Machine-learning estimates for possibly hypothetical materials

Task: estimate the ML-r²SCAN result for monoclinic BaN$_2$O$_4$Zr$_3$ [P2$_1$].
Answer: valence-band hole effective mass 2.96 m₀

Q: What does ML-r2SCAN+U+rVV10 give for monoclinic CaCl$_5$MnRb [C2/c]?
A: The valence-band hole effective mass is 6.6 m₀.

Q: What does ML-r2SCAN+rVV10 give for monoclinic HfRb$_2$Sc$_2$Se$_6$ [C2/m]?
A: The valence-band hole effective mass is 0.53 m₀.

Q: What does ML-r2SCAN+rVV10 give for monoclinic In$_2$S$_3$SeZn [P2/m]?
A: The valence-band hole effective mass is 0.90 m₀.

Q: What does ML-r2SCAN+U give for triclinic Ba$_7$Ni$_3$O$_{26}$Pu$_7$Zr [P$\bar{1}$]?
A: The valence-band hole effective mass is 8.7 m₀.

Task: estimate the ML-r²SCAN result for RuAs12O20 [I23].
Answer: valence-band hole effective mass 5.4 m₀

Q: What does ML-r2SCAN+U+rVV10 give for rhombohedral Co$_7$K$_4$O$_{14}$ [R3]?
A: The valence-band hole effective mass is 12.1 m₀.

Q: What does ML-r2SCAN+rVV10 give for orthorhombic BCaO$_4$Y [Pnma]?
A: The valence-band hole effective mass is 2.54 m₀.

Q: What does ML-r2SCAN+rVV10 give for C2H3Cl3OS [P-1]?
A: The valence-band hole effective mass is 7.5 m₀.

Task: estimate the ML-r²SCAN result for triclinic Dy$_2$GeO$_8$Sr$_3$ [P$\bar{1}$].
Answer: valence-band hole effective mass 5.3 m₀

Q: What does ML-r²SCAN give for trigonal AgAs$_2$O$_8$Ta [P$\bar{3}$m1]?
A: The valence-band hole effective mass is 7.7 m₀.

Q: What does ML-r²SCAN give for monoclinic Al$_{10}$C$_9$N$_8$Yb$_2$ [P2$_1$]?
A: The valence-band hole effective mass is 10.3 m₀.